cubic IrPS(201) slab [P2_13]; ML-r2SCAN+rVV10; surface energy: 2.30 J/m²
tetragonal SrCu2GeSe4(001) slab [I-42m]; ML-r2SCAN meta-GGA; surface energy: 0.29 J/m²
orthorhombic MgCN2(010) slab [Pna2_1]; ML-r2SCAN meta-GGA; surface energy: 0.77 J/m²
hexagonal Mg38PoSe31S6(0001) slab [P-6]; ML-r2SCAN meta-GGA; surface energy: 0.63 J/m²
orthorhombic Ga2O3(114) slab [Immm]; ML-r2SCAN+U; surface energy: 1.14 J/m²
tetragonal Hf8Nb2InBi4Ir2(001) slab [I4/mcm]; ML-r2SCAN+rVV10; surface energy: 1.04 J/m²
ZnBeSi2N4 [Pc], (001) surface; ML-r2SCAN meta-GGA; surface energy: 2.31 J/m²
GdTiO3 [Cmcm], (041) surface; ML-r2SCAN+U; surface energy: 1.25 J/m²
triclinic ordered CuIn0.5Al0.5Se0.5S1.5(11-1) slab [P1]; ML-r2SCAN+rVV10; surface energy: 0.66 J/m²
tetragonal CrZn4In7Ge4As16(112) slab [I-4]; ML-r2SCAN+rVV10; surface energy: 0.81 J/m²
monoclinic K3Ca2TaO6(110) slab [C2/m]; ML-r2SCAN+U; surface energy: 0.76 J/m²
Ba2CuSb [Fm-3m], (211) surface; ML-r2SCAN+rVV10; surface energy: 0.60 J/m²
rhombohedral Mg3Ir2Au9(10-14) slab [R-3m]; ML-r2SCAN meta-GGA; surface energy: 1.15 J/m²
La4Al3ZnCu6Pd18 [P4/mmm], (112) surface; ML-r2SCAN meta-GGA; surface energy: 1.43 J/m²
In2GeS5 [P21/c], (110) surface; ML-r2SCAN+rVV10; surface energy: 0.37 J/m²
monoclinic Bi2GeP(011) slab [P2_1/c]; ML-r2SCAN meta-GGA; surface energy: 0.28 J/m²
orthorhombic PSe(010) slab [Pnma]; ML-r2SCAN+rVV10; surface energy: 0.19 J/m²
HfAuRh2 [P4/mmm], (212) surface; ML-r2SCAN meta-GGA; surface energy: 2.21 J/m²
trigonal PbNb6Te8(210) slab [P-3]; ML-r2SCAN meta-GGA; surface energy: 0.64 J/m²
YNiGe [Pnma], (001) surface; ML-r2SCAN meta-GGA; surface energy: 1.66 J/m²
trigonal NbBS4(0001) slab [P-3m1]; ML-r2SCAN meta-GGA; surface energy: 0.05 J/m²
ScNiPtAl [F-43m], (110) surface; ML-r2SCAN meta-GGA; surface energy: 1.50 J/m²
orthorhombic MgTe2O6(001) slab [Immm]; ML-r2SCAN meta-GGA; surface energy: 0.62 J/m²
cubic Pd2Pt(111) slab [Fm-3m]; ML-DFT (PBEsol); surface energy: 1.76 J/m²